Calculated results with some random noise added

4H-carborundum (P6_3mc), diffusion of the Te_{Si}-V_{Si} complex, 1+ charge state, unpaired electrons: 1 by approximate HSE06 hybrid DFT → migration energy for two-dimensional diffusion in the (0 0 1) plane 5.96 eV
hexagonal gallium mononitride, In–Cd defect pair (In_{Ga}–Cd_{Ga}) by approximate HSE06 hybrid DFT → pairing energy (positive if bound) for neutral defects 0.04 eV
corundum aluminum(III) oxide (R-3c), Mn_{i} diffusion, 1+ charge state by approximate HSE06 hybrid DFT (remark: At the highest saddle the closed shell isn't the lowest electronic state; If the spin changes on the way, to 4 unpaired electrons, the barrier in r2SCAN could be as low as 2.69 eV; If the spin changes on the way, to 4 unpaired electrons, the barrier in HSE06 could be as low as 2.47 eV; If the spin changes on the way, to 2 unpaired electrons, the barrier in r2SCAN in the smaller cell could be as low as 3.43 eV) → migration energy for two-dimensional diffusion in the (0 0 1) plane 4.16 eV
wurtzite beryllium monoxide (P6_3mc), P_{i} diffusion, 5+ charge state by approximate HSE06 hybrid DFT (remark: In r2SCAN another form that isn't compact lies up to 0.1 eV below the one that the barrier counts from) → migration energy for two-dimensional diffusion in the (0 0 1) plane 3.15 eV
alpha-SnO (P4/nmm), F on O's site next to interstitial H by approximate HSE06 hybrid DFT → pairing energy (positive if bound) for EF at the CBM 0.45 eV
ordered Hf0.5Zr0.5O2 (Pc), vacancy–Al defect pair (V_{O}–Al_{Zr}), ordered alloy by approximate HSE06 hybrid DFT → pairing energy (positive if bound) for Al_{Zr} (q = -1) + V_{O} (q = +1) ⇌ (Al_{Zr}-V_{O}) (q = 0) 1.1 eV
h-BN (P63/mmc), O on N's site next to O on N's site by approximate HSE06 hybrid DFT → pairing energy (positive if bound) for O_{N} (q = +1) + O_{N} (q = +1) ⇌ (O_{N}-O_{N}) (q = +2) -1.58 eV
wurtzite zinc monoxide, Na–Na defect pair (Na_{Zn}–Na_{Zn}) by approximate HSE06 hybrid DFT (remark: a level of Na_Zn may be missing) → pairing energy (positive if bound) for EF at the VBM 0.68 eV